{"compound": "SnNiOF2", "space_group": "P3", "method": "ML-r²SCAN+rVV10 and r²SCAN", "conduction-band Fröhlich electron–phonon coupling constant": 4.4}
{"compound": "BeIBr", "space_group": "#12", "method": "ML-r²SCAN+rVV10", "formation enthalpy with spin-orbit coupling [eV atom⁻¹]": -0.84}
{"compound": "HfGa", "space_group": "#129", "method": "ML-DFT (r2SCAN)", "formation enthalpy with spin-orbit coupling [eV atom⁻¹]": -0.51}
{"compound": "Ir₃AuBi₈", "space_group": "#148", "method": "ML-r²SCAN+rVV10", "V/N [Å3/atom]": 25.6}
{"compound": "sodium chloride (110) (Fm3̄m) on top of B₄Se₃(100) (Pnnm)", "method": "ML-r²SCAN+rVV10 with HSE06 band edges", "band offset CBM(NaCl) − CBM(B₄Se₃) [eV]": 1.89}
{"compound": "cadmium sulfide (110) (F4̄3m) on top of HgCdTe₂(001) (P4̄m2) [zincblende (100)]", "method": "ML-r²SCAN+rVV10 with HSE06 band edges", "band offset CBM(CdS) − CBM(HgCdTe₂) [eV]": 0.57}
{"compound": "Bi2MgPdO6", "space_group": "P21/c", "method": "ML-DFT (r2SCAN)", "estimated slope of Eg versus the natural logarithm of volume [eV]": -0.62}
{"compound": "ThScSi", "space_group": "#139", "system": "neutral Si vacancy (V_{Si}), Si-rich regime", "method": "ML-DFT (r2SCAN)", "change in total magnetization [μ_B]": 0.47}